Output of a DFT surrogate

With ML-r²SCAN+rVV10, we obtain for ordered Si0.75Ge0.25Te (space group P4/mmm) an imaginary part of the interband dielectric function at 1.25 eV of 78.
With ML-r²SCAN+U, we obtain for Cr4Ru2PtO14 (space group R-3m) an energy advantage of parallel spin alignment over the best alternative arrangement of -36 meV per magnetic atom.
With ML-r2SCAN, we obtain for Be2Ge3O8 (space group C2/m) a linear birefringence of 0.085.
With ML-r2SCAN, we obtain for V13Cr3 (space group Amm2) an imaginary part of the interband dielectric function at 1.5 eV of 22.7.
Calculations on Ga2PO5 (space group C2/c) with ML-r²SCAN+U yield a predicted direct-gap volume deformation potential a_V of -5.44 eV.
With ML-r2SCAN, we obtain for SrLa2Pd3Pt6 (space group R-3m) an imaginary part of the interband dielectric function at 5 eV of 6.92.
With ML-r2SCAN, we obtain for Ti4Pd3Cu (space group P4/mmm) an imaginary part of the interband dielectric function at 5 eV of 10.1.
With ML-r²SCAN+rVV10, we obtain for InGaSb2 (space group P-4m2) a predicted direct-gap volume deformation potential a_V of -6.03 eV.